Crystal & Symmetry & System & Functional & Remark & Result \\
\hline
tetragonal Ag$_2$Pd & I4/mcm, #140 & neutral vacancy on the Pd sublattice, Pd-rich & ML-DFT (r2SCAN) & - & formation energy E$_f$ 1.01 eV \\
orthorhombic Ba$_3$Ag$_4$Cd$_4$(150) slab & Immm, #71 & - & ML-r2SCAN+rVV10 & - & work function φ 2.95 eV \\
tetragonal Ti$_2$CoB$_2$ & P4/mbm, #127 & - & ML-DFT (r2SCAN) & - & estimated bandgap 0.00 eV \\
amorphous S58Si42 oxide & - & - & ML-r2SCAN+rVV10 & a learned potential made the glass & Young's modulus E 48.5 GPa \\
monoclinic K$_3$BI$_6$ & P2$_1$/c, #14 & - & ML-hybrid DFT (HSE06) & - & estimated bandgap 3.49 eV \\
C in Rh at 450 K & - & - & ML-DFT (r2SCAN) & - & intergranular segregation free energy -0.78 eV \\
cubic Sr$_3$BaSc$_2$As$_2$O$_{12}$ & Pn-3m, #224 & - & ML-hybrid DFT (HSE06) & - & estimated bandgap 4.96 eV \\
hexagonal Y$_4$AgMo$_7$S$_{10}$ & P-6m2, #187 & - & ML-hybrid DFT (HSE06) & - & estimated bandgap 0.00 eV \\